# Neural-network predictions for materials that may not exist (not simulated directly)

ML-DFT (PBEsol) run on ThSnPo (P4/nmm), (112) surface finished: E_vac − EF = 3.73 eV
ML-r2SCAN meta-GGA run on F-doped Co at 550 K finished: intergranular segregation free energy = -1.30 eV
ML-r2SCAN meta-GGA run on amorphous Sc46Cu36P18 (remark: a learned potential made the glass) finished: formation energy per atom (E_form) = -0.58 eV per atom
ML-G0W0 with spin-orbit coupling run on Ag2GeTeS2 (#44) finished: predicted energy gap = 0.96 eV
ML-r2SCAN+rVV10 run on amorphous Sn61Zn26In13 oxide (remark: a learned potential made the glass) finished: Young modulus = 120 GPa
ML-HSE06 hybrid DFT run on Sc8CrCu3F8 (#25) finished: predicted energy gap = 0.00 eV
ML-r2SCAN meta-GGA run on Al6Fe16Ge5 (#12) finished: heat of formation = -0.07 eV per atom
ML-r2SCAN+rVV10 run on NbO(100) [Pm-3m]/ScRh3(100) [Pm-3m] interface (remark: this method failed a lab check) finished: work of separation (WoS) = 5.31 J/m^2
ML-r2SCAN+rVV10 run on amorphous Zn49P27W19Al5 oxide (remark: a learned potential made the glass) finished: formation energy per atom (E_form) = -2.18 eV per atom
ML-r2SCAN meta-GGA run on ZnFeReON3 (#115) finished: bulk elastic modulus = 149 GPa
ML-r2SCAN and r2SCAN+rVV10 run on Ca2SnS4 (#82) finished: static εr = 10.3
ML-HSE06 hybrid DFT run on C17H19IrOS (#2) finished: predicted energy gap = 3.31 eV